# Machine-learning estimates for real and hypothetical materials (not simulated directly)

compound, method, remark, static k value
"amorphous Al2O3-HfO2-SiO2 (21.1 mol% HfO2 and 16.3 mol% SiO2, balance Al2O3)", ML-r²SCAN, a learned potential made the glass, 9.3
amorphous Al47Nb32Si21 oxide, ML-r²SCAN, a learned potential made the glass, 10.0
amorphous Te38Se26Fe22Ge14, ML-r²SCAN, a learned potential made the glass, 18.1
amorphous Si44As13S43, ML-r²SCAN, a learned potential made the glass, 7.27
amorphous B78W10Sn6Zr6 oxide, ML-r²SCAN, a learned potential made the glass, 5.34
amorphous Sn40As29Si24Hf7 oxide, ML-r²SCAN, a learned potential made the glass, 9.5
amorphous Si40S34Se14In12, ML-r²SCAN, a learned potential made the glass, 10.9
"amorphous ZrO2-Ta2O5-Al2O3 (22.2 mol% Ta2O5 and 4.4 mol% Al2O3, balance ZrO2)", ML-r²SCAN, a learned potential made the glass, 20.9
"amorphous ZnO-SnO2-Ga2O3 (31.2 mol% SnO2 and 7.5 mol% Ga2O3, balance ZnO)", ML-r²SCAN, a learned potential made the glass, 13.9
amorphous B2O3/MgO-doped SiO2 (4.7 mol% B2O3 and 3.1 mol% MgO), ML-r²SCAN, a learned potential made the glass, 3.88
"amorphous B2O3-HfO2 (49.3 mol% B2O3, balance HfO2)", ML-r²SCAN, a learned potential made the glass, 8.1
amorphous Te53Ge32Sb9Mg6, ML-r²SCAN, a learned potential made the glass, 32.2
"amorphous SiO2-B2O3-ZnO (14.7 mol% ZnO and 13 mol% B2O3, balance SiO2)", ML-r²SCAN, a learned potential made the glass, 4.42
amorphous As78Ge22, ML-r²SCAN, a learned potential made the glass, 16.2
amorphous Hf0.57B0.43O0.93N0.57, ML-r²SCAN, a learned potential made the glass, 15.4
amorphous La0.65Bi0.35O1.5, ML-r²SCAN, a learned potential made the glass, 23.4
"amorphous Ta2O5-GeO2-Ga2O3 (46.2 mol% GeO2 and 4.6 mol% Ga2O3, balance Ta2O5)", ML-r²SCAN, a learned potential made the glass, 13.3
"amorphous TeO2-In2O3-Ga2O3 (14.6 mol% In2O3 and 12.7 mol% Ga2O3, balance TeO2)", ML-r²SCAN, a learned potential made the glass, 16.3
amorphous Al0.54Bi0.46O1.5, ML-r²SCAN, a learned potential made the glass, 16.3
"amorphous In2O3-TiO2-HfO2 (34.8 mol% TiO2 and 20.3 mol% HfO2, balance In2O3)", ML-r²SCAN, a learned potential made the glass, 19.4
amorphous Si17Ga24Se59, ML-r²SCAN, a learned potential made the glass, 9.5
"amorphous SnO2/La2O3/SiO2-doped ZnO (11.8 mol% SnO2, 7.5 mol% La2O3 and 5.4 mol% SiO2)", ML-r²SCAN, a learned potential made the glass, 15.0
amorphous W35Sb33Sn25Se7, ML-r²SCAN, a learned potential made the glass, 24.9
amorphous P2O5/Ta2O5-doped Al2O3 (19 mol% P2O5 and 5 mol% Ta2O5), ML-r²SCAN, a learned potential made the glass, 7.37
amorphous HfO2/In2O3-doped Ga2O3 (11.3 mol% HfO2 and 7.5 mol% In2O3), ML-r²SCAN, a learned potential made the glass, 12.1
amorphous Te55Si35S6Sb4, ML-r²SCAN, a learned potential made the glass, 10.8
"amorphous ZrO2-La2O3-TiO2-HfO2 (28.2 mol% TiO2, 17.6 mol% La2O3 and 7.1 mol% HfO2, balance ZrO2)", ML-r²SCAN, a learned potential made the glass, 24.3
amorphous SnO2/Al2O3-doped ZnO (5.2 mol% SnO2 and 4.2 mol% Al2O3), ML-r²SCAN, a learned potential made the glass, 12.1
"amorphous In2O3-Ga2O3-WO3-SnO2 (26.1 mol% Ga2O3, 18.5 mol% WO3 and 13.4 mol% SnO2, balance In2O3)", ML-r²SCAN, a learned potential made the glass, 14.9
amorphous Si0.53Ti0.47O2, ML-r²SCAN, a learned potential made the glass, 8.8
"amorphous HfO2-Ga2O3-In2O3 (24.4 mol% Ga2O3 and 3.8 mol% In2O3, balance HfO2)", ML-r²SCAN, a learned potential made the glass, 16.0
amorphous S63As28Bi9, ML-r²SCAN, a learned potential made the glass, 11.1